Machine-learning estimates (not simulated directly).

| Formula | Symmetry | Functional | LSPR quality factor −ε′/ε″ (λ = 633 nm) |
|---|---|---|---|
| LaYPd₄Al₂ | P6̄m2 | ML-DFT (r2SCAN) | 0.70 |
| Pd₄CuAgIr₂ | P4/mmm | ML-DFT (r2SCAN) | 0.72 |
| Co2IrSbGa | P21/m | ML-DFT (r2SCAN) | 0.06 |
| Ti3Ta2Cu | P4/mmm | ML-DFT (r2SCAN) | 0.34 |